Estimates for ideal, clean interfaces

formula  theory  remark  ideal work of separation (W_sep) [J m-2]
orthorhombic HfTe5(021)/orthorhombic Ta3N5(001)  surrogate r2SCAN+rVV10  this method failed a lab check: work of separation  0.56